Approximate values from a learned model for materials that may not exist (not simulated directly).

Within ML-DFT-r2SCAN, monoclinic Al2Cu23Ge4 (space group No. 12) is found to have an ε_1 at 633 nm of -13.4. Within ML-DFT-r2SCAN, rhombohedral Tb3Ce3Si6Pt2Au2 (space group No. 166) is found to have an imaginary part of the interband dielectric function at 0.5 eV of 44.3. Within ML-r²SCAN+rVV10, monoclinic C6H6NO6As (space group No. 4) is found to have a predicted derivative of the band gap with respect to ln V of 1.57 eV. Within ML-r²SCAN with HSE06 band edges, the point defect O_P in monoclinic ordered BeGeAs0.5P1.5 (space group No. 5) (at the allowed chemical potentials that minimize its formation energy) (remark: further charges may be stable) is found to have a charge-state 0 formation energy (E_F at the VB maximum) of 3.69 eV. tetragonal Y5Pt2Sb (space group No. 140) was studied in ML-DFT-r2SCAN, where its maximum Drude plasma frequency equals 2.12 eV. Ca2LaHf3V6Pt (space group P6/mmm) was studied in ML-DFT-r2SCAN, where its maximum Drude plasma frequency equals 2.45 eV. monoclinic Si6SnGe2S18 (space group No. 14) was studied in ML-r²SCAN+rVV10 shifted to the HSE06 gap, where its refractive index n (λ = 589 nm) equals 2.37. rhombohedral Cs2Y2Sc2Cd4Te8Se3 (space group No. 166) was studied in ML-r²SCAN and r²SCAN+rVV10, where its lattice contribution to the permittivity ε_latt equals 6.9. tetragonal ZnOF3 (space group No. 76) (for T = 300 K) was studied in ML-r²SCAN+U, where its lattice thermal diffusivity α_L equals 0.73 mm²/s. monoclinic Hf3As2S2 (space group No. 5) was studied in ML-r²SCAN+rVV10, where its net spin moment equals 0.000 μB per atom. Within ML-r²SCAN+U and HSE06, monoclinic Zn2VO6 (space group No. 15) is found to have a maximum polar LO phonon wavenumber of 1135 cm^-1. triclinic Cs2La2O(AsO4)2 (space group No. 2) was studied in ML-DFT-HSE06, where its optical birefringence equals 0.040.